Output of a DFT surrogate for known or invented materials:

When Si0.6875Sn0.3125/Si0.28125Ge0.71875, (001) orientation, at the in-plane lattice constant of Si0.46875Ge0.53125 is calculated with ML-HSE06 + SOC (remark: this method failed a lab check), the electron barrier from the first layer into the second is 0.2 eV.